Surrogate-model predictions

Q: What does ML-estimated r²SCAN+rVV10 give for Rh(111) on LaB6(111) (remark: this method has passed no lab check, and failed one on pairs that react)?
A: The interfacial work of separation is 3.4 J m⁻².